Predictions of a model fitted to DFT (not simulated directly)

ML-r²SCAN+rVV10 run on Li2BiNi(100) surface [No. 87] finished: surface energy = 0.7 J/m2
ML-r²SCAN+rVV10 run on RhNi3Nb(100) surface [No. 221] finished: surface energy = 2.8 J/m2
ML-PBEsol run on Sr2TaO4(101) surface [No. 139] finished: surface energy = 0.9 J/m2
ML-r2SCAN run on SrCdSb4O12 [P-1], (100) surface finished: surface energy = 1.1 J/m2
ML-r²SCAN+rVV10 run on Mg2BeTeSe2(110) surface [No. 36] finished: surface energy = 0.5 J/m2
ML-r²SCAN+rVV10 run on Hf15Zr4C16As4(11-21) surface [No. 186] finished: surface energy = 2.5 J/m2
ML-r2SCAN run on Ce5Y15Co4(221) surface [No. 12] finished: surface energy = 1.0 J/m2
ML-r2SCAN run on Rb3BiF7(001) surface [No. 8] finished: surface energy = 0.2 J/m2